# Surrogate-model predictions for real and hypothetical materials

Calculations on the interface between LaSi3 and ZrO2, with 4.5 O/nm² at the interface with ML-DFT-r2SCAN (remark: a learned potential made the glass; this method failed a lab check) yield a metal gate effective work function of 3.71 eV.

Calculations on orthorhombic CsAg2PSe4 (space group I222, #23) with ML-r2SCAN+rVV10 yield an effective mass of holes of 0.53 m_0.

With ML-DFT-HSE06, we obtain for SiB2NO2 (space group R3m) an estimated bandgap energy of 2.71 eV.

Calculations on rhombohedral TlGeSe3 (space group R-3c, #167) with ML-DFT-r2SCAN yield a shear modulus of elasticity of 8.8 GPa.

Calculations on amorphous Sc0.7Hf0.3O1.65 on GaN with ML-r2SCAN with hybrid band edges (remark: a learned potential made the glass; this method failed a lab check) yield an electron tunneling barrier of 1.76 eV.

Calculations on monoclinic La2Ni7Al3 (space group P2/m, #10) with ML-DFT-r2SCAN yield a bulk modulus of 125 GPa.

With ML-r2SCAN+rVV10 with HSE06 band edges, we obtain for 1L-ZrSe2 in contact with PdBi2 (remark: this method failed a lab check) an E_c − E_F at the interface of 0.22 eV.

With ML-DFT-r2SCAN, we obtain for the (02-21) surface of RbSb(YO3)2 (space group R-3) an E_surf of 0.87 J m⁻².

With ML-r2SCAN+rVV10, we obtain for amorphous Te83Al17 oxide (remark: a learned potential made the glass) a Young modulus of 48.3 GPa.

With ML-r2SCAN+rVV10, we obtain for the SnPHSe3 homobilayer (remark: this method failed a lab check) a separation energy per unit area of 0.291 J m⁻².

Calculations on ScAl3 on InAs(001) with ML-DFT-r2SCAN yield an energy per unit interface area of 0.39 J m⁻².

Calculations on an Al-for-Ge substitution (Al_Ge) in tetragonal ordered Sn0.5Ge0.5O2 (space group I4_1md, #109) with ML-r2SCAN with HSE06 band edges (remark: further charges may be stable) yield a donor level (1+/0) above E_v of 0.17 eV.

Calculations on tetragonal ordered MgZr0.5Ti0.5 (space group P4/mmm, #123) with ML-DFT-r2SCAN yield a shear modulus of elasticity of 38.2 GPa.

With ML-r2SCAN with hybrid band edges, we obtain for amorphous Tb0.6In0.4O1.5 on 4H-SiC (remark: a learned potential made the glass; this method failed a lab check; 4f levels left out) an electron tunneling barrier of -1.23 eV.

With ML-DFT-r2SCAN, we obtain for triclinic Cl3Au3Sb4 (space group P-1, #2) an electron effective mass of 0.41 m_0.

With ML-r2SCAN with HSE06's shift, we obtain for amorphous Sb27S40Se11Te22 (remark: a learned potential made the glass; this method failed a lab check) an estimated optical band gap (Tauc) of 1.00 eV.

With ML-DFT-HSE06, we obtain for the tetragonal CaAgSeF (102) surface (space group P4/nmm, #129) (from the bulk band edges) an ionization potential (IP) of 5.09 eV.

With an ML model of the study of adsorption in HSE06 (starting from r2SCAN+rVV10's structures), we obtain for the cubic ScAsTe (100) surface (space group P2_13, #198) a HSE06 adsorption energy of H of 0.35 eV.

Calculations on monoclinic SrBiO3(010) covered by tetragonal CrO2(110) with ML-r2SCAN+rVV10 with HSE06 band edges (remark: this method failed a lab check) yield an E_c − E_F at the interface of 0.54 eV.

With ML-r2SCAN+rVV10, we obtain for melt-quenched amorphous B-Al-Y-O-N (cation ratio B:Al:Y = 46:43:11, N/(N+O) = 0.25) (remark: a learned potential made the glass) a mass per unit volume of 2.99 g/cm³.

With ML-r2SCAN with HSE06 band edges, we obtain for CaAl2 on ZnO(10-10) (remark: this method failed a lab check) an E_c − E_F at the interface of -0.32 eV.

With an ML model of the study of a defect (r2SCAN+rVV10, against HSE06's band edges), we obtain for Cu at an interstitial site (Cu_i) in cubic Al4N3As (space group P-43m, #215) (remark: further charges may be stable) a defect formation energy at mid-gap under the most favorable growth conditions of 2.31 eV.

With ML-RPBE, we obtain for the tetragonal Pd5InAs (112) surface (space group P4/mmm, #123) a ΔE_ads(OH) at the RPBE level of 0.45 eV.

Calculations on Be vacancy in Be7Ga14Si7Ge3N32 (space group P21/c) (in the growth that favours it most) with ML-r2SCAN with HSE06 band edges (remark: further charges may be stable) yield a formation energy with the Fermi level at midgap of 3.33 eV.

Calculations on monoclinic ordered Mg1.5Zn7.5GeF20 (space group Pm, #6) with ML-DFT-HSE06 yield an estimated bandgap energy of 4.84 eV.

With ML-DFT-r2SCAN, we obtain for hexagonal Sc3Au2In3 (space group P-62m, #189) a bulk modulus of 89 GPa.

With ML-r2SCAN+rVV10, we obtain for monoclinic PdGe6Mo11O48 (space group Cm, #8) a bulk modulus of 47.9 GPa.

Calculations on orthorhombic Sr2Zn4CdSeO10 (space group Imm2, #44) with ML-DFT-r2SCAN yield a direction-averaged phonon thermal conductivity of the isotopically pure crystal at room temperature from the Boltzmann transport equation with r2SCAN of 1.78 W m-1 K-1.

Calculations on the (10-1) surface of Fe2Cu5Ni5 (space group C2/m) with ML-RPBE yield a ΔE_ads(CO) at the RPBE level of -1.39 eV.

With ML-RPBE, we obtain for the trigonal Li7GeBi5S2O7 (0001) surface (space group P-3m1, #164) a RPBE ΔE_ads(*O) of 1.38 eV.

With ML-r2SCAN+rVV10, we obtain for triclinic C10H8AgCuN5O8 (space group P-1, #2) an effective mass of holes of 17.2 m_0.

With ML-r2SCAN+rVV10, we obtain for the tetragonal Y2AgAu (111) surface (space group P4/mmm, #123) an E_surf of 1.27 J m⁻².